Please note that all values here are machine-learned estimates of the indicated method's results, not actual calculations or measurements. Some random noise has been added.

ML-predicted HSE06 binding energy (separated minus paired, all defects neutral) for one Sc atom in an interstitial position and the Re-on-Al substitution on neighbouring sites in AlN: 1.1 eV.
At the ML-predicted HSE06 level, the pair stabilization energy (energy saved by combining two neutral defects into a neutral complex) for the first-neighbour pair formed by O occupying one P site and the Na_i defect in zinc-blende InP is about 0.10 eV.
Density functional theory with ML-predicted HSE06 puts the binding energy (energy released when two neutral defects form a neutral pair) for the 1NN complex of one Te atom in place of a host O atom with interstitial Mo in GeO2 (P42/mnm) at -0.31 eV.
In the ML-predicted HSE06 description of the 1NN complex of F at a site normally held by Te with an interstitial Ru atom in CdTe, the binding energy (separated minus paired, all defects neutral) is 1.0 eV.
Using ML-predicted HSE06, we find that the pairing energy (isolated neutral defects minus neutral pair, positive if bound) for a defect pair in rock-salt MgO with a single Sb atom replacing O next to a vacancy left by a missing Mg atom is 3.5 eV.
The ML-predicted HSE06 result for the defect-defect binding energy of the nearest-neighbour configuration of Cr at an interstitial site and an interstitial Hf atom in wurtzite BeO (remark: all defects neutral) is 0.7 eV.
The ML-predicted HSE06 binding energy (energy released when two neutral defects form a neutral pair) for Br on the As sublattice in the first coordination shell of W at an interstitial site in AlAs (F-43m) is 0.32 eV.
This section concerns substitutional Mo on the W site and one Bi atom in place of a host Se atom side by side in WSe2 (P63/mmc), whose binding energy (drop in energy from two distant neutral defects to one neutral pair) in ML-predicted HSE06 is 0.56 eV.
For reference, the ML-predicted HSE06 complex binding energy (sum of the two neutral formation energies minus that of the neutral pair) for BAs containing the F interstitial and Cl on the As sublattice as nearest neighbours is 2.8 eV.
For the Ni-on-W substitution paired with N substituting for Se at nearest-neighbour distance in monolayer WSe2 (remark: all defects neutral), ML-predicted HSE06 gives the defect-defect binding energy as 0.15 eV.
Next is one Li atom in an interstitial position immediately neighbouring an extra Cr atom between lattice sites in GaAs (F-43m), where ML-predicted HSE06 puts the pair dissociation energy (energy needed to split the neutral pair into isolated neutral defects) at 0.85 eV.
